Surrogate-model predictions

When tetragonal TiH2(101)/cubic SrF2(111) is calculated with ML-predicted r2SCAN+rVV10 (remark: this method failed a lab check: work of separation), the work of separation is 0.35 J m-2.
We ran ML-predicted r2SCAN+rVV10 on Im-3m Li(110) on I-42d CuGaSe2(110) (remark: this method failed a lab check: work of separation) and found that its work of separation is 1.55 J m-2.
When trigonal BeF2(10-10)/monoclinic AlWO4(20-1) is calculated with ML-predicted r2SCAN+rVV10, the work of separation is 1.16 J m-2.
We ran ML-predicted r2SCAN+rVV10 on cubic LaCd(110)/orthorhombic AlInN2(110) [wurtzite (10-10)] (remark: this method failed a lab check: work of separation) and found that its work of separation is 2.71 J m-2.
When cubic SrN2O6(100)/hexagonal MgTe(11-20) is calculated with ML-predicted r2SCAN+rVV10, the work of separation is 0.73 J m-2.
We ran ML-predicted r2SCAN+rVV10 on I4mm Pb2ZrTiO6(110) [perovskite (100)] on C2/c LuNbO4(010) and found that its work of separation is 0.96 J m-2.
We ran ML-predicted r2SCAN+rVV10 on Immm V3B4(110) on Cmce Ba2PdF6(100) (remark: this method failed a lab check: work of separation) and found that its work of separation is 1.54 J m-2.
When Pm-3m HfIr3(100) on Pm-3n Cr3Si(100) is calculated with ML-predicted r2SCAN+rVV10, the work of separation is 5.45 J m-2.